Estimated by a model fitted to DFT

Pnma IrSi(011) on P-3m1 Nd2O2S(0001) by ML-predicted r2SCAN+rVV10 (remark: this method failed a lab check: work of separation) -> work per unit area to separate the interface into two free surfaces 1.56 J m-2
CuAu(101) on top of zirconia(110) (polar orthorhombic hafnia structure) by ML-predicted r2SCAN+rVV10 (remark: this method failed a lab check: a work of adhesion's change between two substrates) -> reversible work per unit area to separate the interface into two free surfaces 1.21 J m-2
orthorhombic calcium scandate (001) covered by cubic hafnium nitride (100) by ML-predicted r2SCAN+rVV10 (remark: this method failed a lab check: work of separation) -> work per unit area to separate the interface into two free surfaces 2.01 J m-2
rhombohedral trinickel diselenide (10$\bar{1}$1) covered by fcc aluminum(100) by ML-predicted r2SCAN+rVV10 -> work per unit area to separate the interface into two free surfaces 1.52 J m-2
P63/mmc NiSb(10-10) on Cmc21 Cs2S3(010) by ML-predicted r2SCAN+rVV10 (remark: this method failed a lab check: work of separation) -> work per unit area to separate the interface into two free surfaces 0.33 J m-2
hexagonal SrP(10$\bar{1}$0) covered by orthorhombic silver sulfate (011) by ML-predicted r2SCAN+rVV10 -> work per unit area to separate the interface into two free surfaces 1.95 J m-2
tetragonal copper gallium sulfide (101) covered by cubic FeCo(110) by ML-predicted r2SCAN+rVV10 (remark: this method failed a lab check: work of separation) -> work per unit area to separate the interface into two free surfaces 2.05 J m-2
monoclinic cobalt monogermanide (100) covered by tetragonal Ti$_{5}$Te$_{4}$(110) by ML-predicted r2SCAN+rVV10 -> work per unit area to separate the interface into two free surfaces 1.35 J m-2